V4As3 deposited on InP (001) | ML-DFT (r2SCAN) | interfacial energy σ 0.8 J m-2
RhGe deposited on 4H-SiC (000-1) | ML-DFT (r2SCAN) | interfacial energy σ 1.4 J m-2
VPt2 deposited on ZnO (10-10) | ML-DFT (r2SCAN) | interfacial energy σ 1.3 J m-2
PdTe deposited on Ge (110) | ML-DFT (r2SCAN) | interfacial energy σ 0.5 J m-2
Mo2C on Ge(110) | ML-DFT (r2SCAN) | interfacial energy σ 1.6 J m-2
Yb deposited on Ge (001) | ML-DFT (r2SCAN) | interfacial energy σ -1.8 J m-2
PdAs2 deposited on Ga2AsP (001) | ML-DFT (r2SCAN) | interfacial energy σ 1.0 J m-2
ScPt3 deposited on AlGaAs2 (110) | ML-DFT (r2SCAN) | interfacial energy σ 0.5 J m-2
WGe2 deposited on CdTe (001) | ML-DFT (r2SCAN) | interfacial energy σ 1.4 J m-2
Cu2As deposited on Si (001) | ML-DFT (r2SCAN) | interfacial energy σ 0.5 J m-2
CuZn deposited on CdTe (001) | ML-DFT (r2SCAN) | interfacial energy σ 0.9 J m-2
Pd2Si deposited on SiGe (001) | ML-DFT (r2SCAN) | interfacial energy σ 1.0 J m-2
Dy on Ga2AsP(001) | ML-DFT (r2SCAN) | interfacial energy σ -3.6 J m-2
Ba deposited on c-BN (110) | ML-DFT (r2SCAN) | interfacial energy σ 2.6 J m-2
V deposited on SiGe (001) | ML-DFT (r2SCAN) | interfacial energy σ 0.2 J m-2
NbH2 deposited on SiGe (001) | ML-DFT (r2SCAN) | interfacial energy σ 1.1 J m-2
CaSn3 deposited on Si (001), with C segregation | ML-DFT (r2SCAN) | interfacial energy σ 0.8 J m-2
V3B2 deposited on ZnS (001) | ML-DFT (r2SCAN) | interfacial energy σ 1.3 J m-2
TiAl3 deposited on ZnTe (001) | ML-DFT (r2SCAN) | interfacial energy σ 1.0 J m-2
Nb3Ir deposited on AlGaN2 (0001) | ML-DFT (r2SCAN) | interfacial energy σ 1.1 J m-2
YIn deposited on Ga2AsP (110) | ML-DFT (r2SCAN) | interfacial energy σ -0.9 J m-2
Zn deposited on H-terminated diamond (001) | ML-DFT (r2SCAN) | interfacial energy σ 0.7 J m-2
Au2Pb deposited on BAs (001) | ML-DFT (r2SCAN) | interfacial energy σ 0.4 J m-2
IrSn2 deposited on c-BN (001) | ML-DFT (r2SCAN) | interfacial energy σ 4.9 J m-2
Ni3Sn4 on AlGaAs2(001) | ML-DFT (r2SCAN) | interfacial energy σ 0.9 J m-2
ZrZn deposited on β-Ga2O3 (-201) | ML-DFT (r2SCAN) | interfacial energy σ -3.2 J m-2
NbRh deposited on GaN (10-10) | ML-DFT (r2SCAN) | interfacial energy σ 1.1 J m-2
PtSi deposited on c-BN (110) | ML-DFT (r2SCAN) | interfacial energy σ 3.5 J m-2
Ir on GaN(000-1) | ML-DFT (r2SCAN) | interfacial energy σ 1.5 J m-2
Lu5Si3 deposited on GaAs (001) | ML-DFT (r2SCAN) | interfacial energy σ -0.6 J m-2
TaCo2Ga deposited on InGaP2 (001) | ML-DFT (r2SCAN) | interfacial energy σ 1.2 J m-2
Lu5Si3 deposited on Si (001), with Zn segregation | ML-DFT (r2SCAN) | interfacial energy σ 0.8 J m-2